Estimates for ideal, clean interfaces

According to surrogate r²SCAN+rVV10, P6/mmm NdGa2(10-12) on I-4 Ni3P(110) has a W_sep of 2.58 J m⁻².
At the surrogate r²SCAN+rVV10 level, Ni₃Sn₄ (001) (C2/m)/SrMg₂As₂ (0001) (P3̄m1) (remark: this method failed a lab check: work of separation) shows a W_sep of 1.08 J m⁻².